Machine-learning estimates, not calculations

When Fd-3m Pd13Te3(100) on Fm-3m VN(100) is calculated with estimated r²SCAN+rVV10, the work of separation W_sep is 1.97 J/m2. When the tetragonal TiAl3(112)/orthorhombic LiB3O5(100) interface is calculated with estimated r²SCAN+rVV10 (remark: this method failed a lab check: work of separation), the work of separation W_sep is 0.8 J/m2. When the rhombohedral Ni3Se2(11-20)/cubic AlSb(100) interface is calculated with estimated r²SCAN+rVV10 (remark: this method failed a lab check: work of separation), the work of separation W_sep is 2.17 J/m2. When P213 CoSi(110) on I4/m Nb5Te4(110) is calculated with estimated r²SCAN+rVV10, the work of separation W_sep is 1.13 J/m2. When the orthorhombic AlGaN2(100) [wurtzite (11-20)]/orthorhombic Ag2O3(010) interface is calculated with estimated r²SCAN+rVV10, the work of separation W_sep is 3.4 J/m2. When the cubic PaN(100)/tetragonal AlInAs2(100) [zincblende (110)] interface is calculated with estimated r²SCAN+rVV10 (remark: this method failed a lab check: work of separation), the work of separation W_sep is 1.53 J/m2. When Pt(111) on Na2O(110) (antifluorite structure) is calculated with estimated r²SCAN+rVV10 (remark: this method failed a lab check: a work of adhesion's change between two substrates), the work of separation W_sep is 1.3 J/m2. When Pm-3m YPt3(110) on Pna21 BiInO3(100) is calculated with estimated r²SCAN+rVV10 (remark: this method failed a lab check: work of separation), the work of separation W_sep is 2.3 J/m2. When I4/mmm WSi2(001) on P213 PtAl(100) is calculated with estimated r²SCAN+rVV10, the work of separation W_sep is 2.9 J/m2. When the cubic Au(111)/monoclinic Ir4Si5(001) interface is calculated with estimated r²SCAN+rVV10, the work of separation W_sep is 2.39 J/m2. We ran estimated r²SCAN+rVV10 on the hexagonal WC(11-20)/tetragonal LaOCl(001) interface (remark: this method failed a lab check: work of separation) and found that its work of separation W_sep is 0.59 J/m2. We ran estimated r²SCAN+rVV10 on the cubic YbHg(110)/cubic Au(111) interface and found that its work of separation W_sep is 2.52 J/m2. When the cubic AgBr(110)/orthorhombic LaScO3(100) interface is calculated with estimated r²SCAN+rVV10, the work of separation W_sep is 1.08 J/m2. We ran estimated r²SCAN+rVV10 on Pm-3m BaMoO3(100) on F-43m SiGe(110) (remark: this method failed a lab check: work of separation) and found that its work of separation W_sep is 1.79 J/m2. We ran estimated r²SCAN+rVV10 on the orthorhombic PtSi(101)/tetragonal Ga2Te5(100) interface (remark: this method failed a lab check: work of separation) and found that its work of separation W_sep is 0.83 J/m2. When the hexagonal Zr5Al3C(10-10)/hexagonal Zr(0001) interface is calculated with estimated r²SCAN+rVV10, the work of separation W_sep is 3.34 J/m2.